Machine-learning estimates, not calculations

{"compound": "α-Al2O3", "system": "nearest-neighbour pair of one C atom in place of a host O atom and Li at an interstitial site", "method": "estimated HSE06", "remark": "shallow levels aren't counted", "(+5/+4) level measured from the valence band maximum [eV]": 1.27}
{"compound": "beta-Ga2O3", "space_group": "C2/m", "system": "Zn_Ga-Fe_i complex", "method": "ML-estimated HSE06", "remark": "shallow levels aren't counted", "location of ε(+2/+1) above the valence band edge [eV]": 0.34}
{"compound": "β-Si3N4", "system": "vacancy left by a missing Si atom and an interstitial Be atom on neighbouring sites", "method": "ML-estimated HSE06", "remark": "shallow levels aren't counted", "transition level above valence band (+1/0) [eV]": 0.38}
{"compound": "zinc-blende InP", "space_group": "F-43m", "system": "complex of a vacant P site and a Ni interstitial", "method": "ML-HSE06", "remark": "shallow levels aren't counted", "(+2/+1) level measured from the valence band maximum [eV]": 0.15}
{"compound": "HfO2", "space_group": "Pca21", "system": "W occupying one Hf site with one Sc atom in place of a host Hf atom as its nearest neighbour", "method": "ML-predicted HSE06", "remark": "shallow levels aren't counted", "thermodynamic 0/-1 level above the valence band [eV]": 3.67}
{"compound": "diamond (C)", "system": "complex of fluorine substituting for carbon and oxygen in place of one carbon atom", "method": "estimated HSE06", "remark": "shallow levels aren't counted", "position of the +3/+2 level above the VBM [eV]": 0.33}
{"compound": "α-quartz SiO2", "system": "interstitial Be next to interstitial C", "method": "ML-HSE06", "remark": "shallow levels aren't counted", "ε(+3/+2) above the valence band maximum [eV]": 0.96}
{"compound": "crystalline InGaZnO4, with Ga and Zn ordered in rows", "system": "substitutional manganese on the zinc sublattice beside germanium at a gallium site", "method": "surrogate HSE06", "remark": "shallow levels aren't counted", "+2/+1 thermodynamic level (from VBM) [eV]": 0.85}
{"compound": "rhombohedral LaAlO3", "system": "F_O-Lu_La pair", "method": "ML-HSE06", "remark": "shallow levels aren't counted", "ε(+2/+1) referenced to the valence band edge [eV]": 0.02}
{"compound": "wurtzite AlN", "space_group": "P63mc", "system": "Zn on Al's site next to interstitial vanadium (V, which isn't a vacancy)", "method": "estimated HSE06", "remark": "shallow levels aren't counted", "charge-state transition level (2+/+) referenced to the VBM [eV]": 2.25}
{"compound": "diamond cubic Si", "space_group": "Fd-3m", "system": "B_Si substitution next to an O atom occupying a Si site", "method": "ML-HSE06", "remark": "shallow levels aren't counted", "thermodynamic charge transition level (0/-1) from the valence band [eV]": 1.06}
{"compound": "cubic BN", "system": "O_N-Zr_B complex", "method": "estimated HSE06", "remark": "shallow levels aren't counted", "transition level for 0/-2 relative to the VBM [eV]": 5.21}
{"compound": "fluorite CaF2", "system": "Mg at a Ca site next to substitutional Sc on the Ca sublattice", "method": "ML-predicted HSE06", "remark": "shallow levels aren't counted", "ε(+1/0) above the valence band maximum [eV]": 8.09}
{"compound": "4H-SiC", "system": "B_C-K_i pair", "method": "estimated HSE06", "remark": "shallow levels aren't counted", "(+1/0) level measured from the valence band maximum [eV]": 0.26}
{"compound": "2H-WS2", "system": "nearest-neighbor pair of scandium replacing a tungsten atom and oxygen in place of one sulfur atom", "method": "surrogate HSE06", "remark": "shallow levels aren't counted", "location of ε(-1/-2) above the valence band edge [eV]": 0.74}
{"compound": "bixbyite Sc2O3", "system": "substitutional Mg on the Sc site and one C atom in place of a host O atom side by side", "method": "estimated HSE06", "remark": "shallow levels aren't counted", "position of the +1/0 level above the VBM [eV]": 3.49}
{"compound": "monoclinic ZrO2", "system": "substitutional Ca on the Zr sublattice next to In at a Zr site", "method": "ML-estimated HSE06", "remark": "shallow levels aren't counted", "thermodynamic -1/-3 level above the valence band [eV]": 1.67}
{"compound": "rutile SnO2", "system": "H interstitial with Si on the Sn sublattice as its nearest neighbour", "method": "estimated HSE06", "remark": "shallow levels aren't counted", "transition level above valence band (+2/+1) [eV]": 0.01}
{"compound": "bixbyite In2O3", "system": "1NN complex of an interstitial C atom with substitutional Ti on the In site", "method": "ML-estimated HSE06", "remark": "shallow levels aren't counted", "+3/+1 charge-state transition energy above the VBM [eV]": 2.04}
{"compound": "HfSiO4", "space_group": "I41/amd", "system": "Be on Hf's site next to Cd on Hf's site", "method": "estimated HSE06", "remark": "shallow levels aren't counted", "thermodynamic -1/-2 level above the valence band [eV]": 1.44}
{"compound": "hexagonal La2O3", "system": "complex of Mn replacing a La atom and a Zn atom occupying a La site", "method": "ML-HSE06", "remark": "shallow levels aren't counted", "+1/0 level, VBM-referenced [eV]": 1.01}
{"compound": "tetragonal GeO2", "system": "F on O's site next to interstitial Fe", "method": "ML-HSE06", "remark": "shallow levels aren't counted", "transition level for +4/+3 relative to the VBM [eV]": 0.33}
{"compound": "sinoite (Si2N2O)", "system": "As-on-N substitution directly beside one Cl atom in an interstitial position", "method": "ML-estimated HSE06", "remark": "shallow levels aren't counted", "E(-1/-3) − E_VBM [eV]": 6.5}
{"compound": "2H-MoS2", "space_group": "P63/mmc", "system": "vacancy on the Mo sublattice immediately neighbouring one Be atom in an interstitial position", "method": "estimated HSE06", "remark": "shallow levels aren't counted", "ε(-1/-2) − E_V [eV]": 1.29}